Surrogate-model predictions

ML-hybrid DFT (HSE06) gives an Y–Hf defect pair (Y_Be–Hf_Be) in wurtzite BeO a pair binding energy (Fermi energy at the valence band edge, isolated defects minus complex) of -1.18 eV.
ML-predicted hybrid DFT (HSE06) gives a Se–Ga defect pair (Se_P–Ga_P) in zinc-blende InP (F-43m) (remark: shallow levels aren't counted) a transition level ε(-1/0) measured from the VBM of 0.88 eV.
ML-estimated DFT (r2SCAN) predicts that interstitial Pt (Pt_i) diffusion in diamond-cubic Si (1+ charge state) has a migration barrier of 0.36 eV.
ML-estimated hybrid DFT (HSE06) predicts that a C–Hf defect pair (C_i–Hf_Si) in α-quartz SiO2 (remark: shallow levels aren't counted) has a transition level ε(+1/+2) measured from the VBM of 2.09 eV.
ML-estimated hybrid DFT (HSE06) gives a N–F defect pair (N_i–F_i) in monoclinic HfO2 (P2_1/c) (remark: shallow levels aren't counted) a transition level ε(+2/+3) measured from the VBM of 0.38 eV.
ML-predicted DFT (r2SCAN) gives Si migration by the interstitial mechanism in C (Fd-3m) (diamond-cubic, charge +4) a migration barrier of 2.93 eV.
ML-predicted hybrid DFT (HSE06) gives Ag on Si's site next to Sc on C's site in 4H-SiC (P63mc) (remark: shallow levels aren't counted) a transition level ε(-1/0) measured down from the CBM of 1.45 eV.
ML-hybrid DFT (HSE06) predicts that a Ga–C defect pair (Ga_O–C_O) in theta-Al2O3 (C2/m) has a pair binding energy (neutral defects, isolated defects minus complex) of 2.69 eV.
ML-predicted DFT (r2SCAN) gives interstitial Ga (Ga_i) diffusion in rock-salt MgO (1- charge state) a migration barrier of 0.83 eV.
ML-predicted hybrid DFT (HSE06) gives a Nb–Hf defect pair (Nb_Ga–Hf_Ga) in wurtzite GaN (P6_3mc) a pair binding energy ((Hf_Ga–Nb_Ga)^+3 formed from Hf_Ga^+1 + Nb_Ga^+2, isolated defects minus complex) of -0.79 eV.
ML-estimated hybrid DFT (HSE06) predicts that vacancy-assisted diffusion of substitutional C on Te sites in zinc-blende ZnTe (2- charge state) has a migration barrier of 2.19 eV.
ML-predicted hybrid DFT (HSE06) gives a Sn–Ba defect pair (Sn_Zr–Ba_Zr) in m-ZrO2 a pair binding energy ((Ba_Zr–Sn_Zr)^0 formed from Ba_Zr^0 + Sn_Zr^0, isolated defects minus complex) of 0.69 eV.
ML-hybrid DFT (HSE06) predicts that Mg on Ce's site next to Mn on Ce's site in ceria (CeO2) (Fm-3m) (remark: shallow levels aren't counted) has a transition level ε(+2/+3) measured from the VBM of 0.58 eV.
estimated hybrid DFT (HSE06) predicts that Zn on Zr's site next to interstitial O in HfZrO4 (Pc) (an ordered alloy) (remark: shallow levels aren't counted) has a transition level ε(-4/-2) measured from the VBM of 2.62 eV.
estimated hybrid DFT (HSE06) predicts that a H–vacancy defect pair (H_i–V_Si) in sinoite (Si2N2O) has a pair binding energy (Fermi energy at the valence band edge, isolated defects minus complex) of 0.81 eV.
ML-estimated hybrid DFT (HSE06) predicts that a S–Ag defect pair (S_O–Ag_Ge) in rutile GeO2 has a pair binding energy ((Ag_Ge–S_O)^-2 formed from Ag_Ge^-2 + S_O^0, isolated defects minus complex) of 1.09 eV.